Predictions of a model fitted to DFT for known or invented materials (not first-principles results):

At the ML-r²SCAN level, orthorhombic Ba5Zr3F22(011) (P21212) (from the bulk band edges) shows an IP of 8.39 eV.
At the ML-r²SCAN level, La3Mn2Ge7 (Cmmm) shows a modulus of elasticity in shear of 41.4 GPa.
According to ML-DD-RSH-CAM, an iodine dopant on an oxygen site in rhombohedral YZnPO (R-3m) (remark: further charges may be stable) has an ε(-1/0) − E_v of 2.07 eV.
At the ML-r2SCAN+rVV10 level, monoclinic (NH4)2Cu(C2O4)2 (P21/c) shows a static ε_r of 5.10.
According to ML-r²SCAN, Ni13As9S17 (P4mm) has a ΔH_f of -0.38 eV/atom.
At the ML model of a dielectric-dependent hybrid with spin–orbit coupling level, the junction between KTaO3 and K0.5Ag0.5Ta0.5Sb0.5O3 (substrate: BaSnO3(001)) (remark: this method failed a lab check) shows a conduction band lineup (K0.5Ag0.5Ta0.5Sb0.5O3 measured from KTaO3) of 0.58 eV.
At the ML-r2SCAN+rVV10 level, bilayer Bi4S3Se3 (remark: this method failed a lab check) shows a work of separation of 0.286 J m⁻².
At the ML-HSE06 with spin–orbit coupling level, the junction between Si and Si0.28125Ge0.59375Sn0.125 (substrate: Si0.25Ge0.75(001)) (remark: this method failed a lab check) shows a valence band lineup (Si measured from Si0.28125Ge0.59375Sn0.125) of -0.66 eV.
According to ML-r²SCAN, cubic VPd4Cu3 (Im-3m) has a bulk elastic modulus of 174 GPa.
At the ML-r2SCAN with HSE06 band edges level, an iron dopant on a zinc site in triclinic ordered AgCd0.5Zn1.5GaS4 (P1) (remark: further charges may be stable) shows an ε(0/+1) − E_v of 0.81 eV.
According to ML-r²SCAN, orthorhombic TiCo(111) (Cmcm) has a r2SCAN-calculated fluorine adsorption energy ΔE_F of -2.23 eV.
According to ML-r²SCAN, orthorhombic Mg21In5GaCo6 (Immm) has a ΔH_f of 0.00 eV/atom.